# A fitted model's guesses

Compound; Symmetry; Functional; Remark; Result
Li4Al3Ge3O12I; P-43n; ML-DFT (r2SCAN); -; CBM effective mass 0.48 m₀
amorphous GeSbSe (atomic ratio Ge:Sb:Se = 10:28:62); -; ML-r2SCAN with HSE06's shift; "a learned potential made the glass; this method failed a lab check"; estimated optical band gap (Tauc) 1.55 eV